Approximate values: calculated results with some random noise added.

Turning to N interstitial migration in tetragonal SrTiO3 (q = -1), the approximate HSE migration barrier in all three dimensions amounts to about 1.5 eV.
For an InGaO3(11-20) [P6_3/mmc]/ScF3(110) [Pm-3m] junction, we find the approximate r2SCAN+rVV10 with HSE06 band edges valence band discontinuity ΔE_v (positive if higher in InGaO3) to be 2.49 eV.
In the approximate HSE description of Cl on O's site next to N on O's site in wurtzite ZnO (P63mc), the pairing energy for neutral defects (> 0 is attractive) is about 1.51 eV.
Note that the approximate r²SCAN highest transition-state energy among solute hops for vacancy-assisted diffusion of substitutional Ca on La sites in hexagonal La2O3 (q = -4) (remark: The guest and the vacancy have formal charges of one sign, so they may repel, and be kept together only by the definition) is about 1.91 eV.
Density functional theory with approximate PBE0 puts the pairing energy for (As_Ge–Si_Ge) (q = -1) formed from As_Ge (q = -1) + Si_Ge (q = 0) (> 0 is attractive) for Ge-site As adjacent to Ge-site Si in rutile GeO2 (#136) at about 0.31 eV.
In approximate r²SCAN, the vacancy formation energy associated with vacancy-assisted diffusion of substitutional Zr on Rh sites in fcc Rh is 1.7 eV.
Turning to Sc-site Zr adjacent to a vacant O site in cubic Sc2O3 (#206), the approximate r²SCAN energy of the lowest-lying structure found with net charge +3 and pair distance 4.18 Å, referenced to the closest pair amounts to about -0.50 eV.
For reference, the approximate r²SCAN migration barrier in all three dimensions for Ti interstitial migration in zinc-blende CdTe (q = +1, unpaired electrons: 3) (remark: The search reached its limit of time before it had tried every likely hop, so a lower path is likelier than usual) is about 0.52 eV.
The approximate HSE result for the pairing energy for p-type limit, E_F = E_v (> 0 is attractive) of P-site C adjacent to a vacant In site in zinc-blende InP (remark: C_P–v_In(+3) can rearrange into a lower defect; C_P–v_In can rearrange into a lower defect; v_In(0) can rearrange into a lower defect; the host may rearrange around v_In(0); v_In can rearrange into a lower defect) is 2.50 eV.
Next is N-site O adjacent to N-site S in w-AlN, where approximate r²SCAN puts the (+2/0) CTL above the VBM at 3.81 eV.
We consider the Co Σ5(210) GB with B inserted into cavity 1, for which the approximate r2SCAN (Ansatz) GB segregation energy E_seg per defect is -1.9 eV.
Using approximate HSE, we find that the migration barrier height along [0 0 1] for Al migration by the vacancy mechanism in ZrO2 (P21/c, monoclinic, on Zr's site, paired with a vacancy of Zr, charge -5) (remark: The guest and the vacancy have formal charges of one sign, so they may repel, and be kept together only by the definition) is about 2.16 eV.
If approximate HSE is used for a vacant W site adjacent to an interstitial H atom in 2H-WSe2 (#194), the resulting (-1/-2) CTL above the VBM is about 0.47 eV.
For Zn in place of Al or Ga at the interface of Al0.25Ga0.75As on GaAs(001) (0.78×10¹⁴ per cm²), the approximate r²SCAN E_seg (relative to bulk Al0.25Ga0.75As) is about -0.08 eV.
If approximate HSE is used for a N self-interstitial adjacent to a N self-interstitial in wurtzite AlN (#186), the resulting (0/-1) CTL above the VBM is 3.2 eV.
With exchange and correlation described by approximate r2SCAN+rVV10 with HSE06 band edges, the conduction band discontinuity ΔE_c (positive if higher in CuGaSe2) for I-42d CuGaSe2(110) on P21/c Ba2TiO4(10-1) is about -1.3 eV.
